# Approximate values from a learned model for real and hypothetical materials (not first-principles results)

Calculations on the (11-26) rhombohedral Ta<sub>3</sub>Os<sub>4</sub>Si surface (R-3m, No. 166) with ML-r2SCAN meta-GGA yield a work function Φ of 4.41 eV.

Calculations on a Hf substitutional on Ta in monoclinic lanthanum orthotantalate (P2<sub>1</sub>/c, No. 14) with ML-DD-RSH-CAM (remark: further charges may be stable) yield a trap level E<sub>t</sub> − E<sub>v</sub> (-1/0) of 1.56 eV.

With ML-r2SCAN with HSE06's shift, we obtain for amorphous tantalum boron oxide (Ta<sub>0.67</sub>B<sub>0.33</sub>O<sub>2.17</sub>) (remark: a learned potential made the glass; this method failed a lab check) a predicted E<sub>g</sub> (Tauc) of 4.81 eV.

Calculations on the (011) orthorhombic IrZnIn surface (Pnma, No. 62) with ML-r2SCAN meta-GGA yield a work function Φ of 4.19 eV.

Calculations on monoclinic Am<sub>3</sub>NbO<sub>6</sub> (P2<sub>1</sub>/c, No. 14) with ML-r2SCAN meta-GGA yield a B<sub>0</sub> of 143 GPa.

Calculations on the (010) surface of Ca4Co (P2/m) with ML-r2SCAN meta-GGA yield a surface energy of 0.49 J m-2.

With ML-r2SCAN meta-GGA, we obtain for Rb3BaIn2Hf2SbO12 (P3m1) a predicted electronic band gap of 3.28 eV.

With ML-r2SCAN+rVV10, we obtain for amorphous aluminum titanium zinc oxide (Al<sub>0.56</sub>Ti<sub>0.29</sub>Zn<sub>0.15</sub>O<sub>1.57</sub>) (remark: a learned potential made the glass) a Young's modulus (Y) of 135 GPa.

With ML-r2SCAN meta-GGA, we obtain for a V<sub>2</sub>AlC contact to 3C-SiC(110) an interfacial energy of 1.59 J m-2.

With ML-r2SCAN meta-GGA, we obtain for the (001) tetragonal Tb<sub>3</sub>Pa<sub>2</sub>Zn<sub>2</sub>In<sub>4</sub>B<sub>4</sub> surface (P4/mmm, No. 123) a work function Φ of 3.93 eV.

With ML-r2SCAN meta-GGA, we obtain for tetragonal ZnPt(CO)<sub>4</sub> (P4<sub>2</sub>/mcm, No. 132) a static dielectric constant κ of 4.04.

With ML-r2SCAN meta-GGA, we obtain for triclinic HfSc<sub>3</sub>Si<sub>8</sub>O<sub>24</sub> (P-1, No. 2) a static dielectric constant κ of 7.4.

Calculations on rhombohedral EuAl<sub>2</sub>As<sub>2</sub>O<sub>7</sub> (R32, No. 155) with ML-r2SCAN meta-GGA yield a m<sub>h</sub>* of 48 m₀.

Calculations on a neutral Se-site vacancy in triclinic Th<sub>2</sub>Ge<sub>3</sub>Bi<sub>5</sub>Se<sub>9</sub>S<sub>6</sub> (P-1, No. 2) (selenium-rich environment) with ML-r2SCAN+D4 yield an E<sub>form</sub> of 1.89 eV.

Calculations on a N substitutional on Te in orthorhombic MgZnTe<sub>2</sub> (Pmn2<sub>1</sub>, No. 31) with an ML model of the study of a defect (r2SCAN+rVV10, against HSE06's band edges) (remark: further charges may be stable) yield an E<sub>form</sub> (mid-gap Fermi level, growth conditions favoring the defect) of 1.32 eV.

With ML-r2SCAN meta-GGA, we obtain for orthorhombic La<sub>2</sub>YTaO<sub>7</sub> (Cmcm, No. 63) a m<sub>h</sub>* of 2.08 m₀.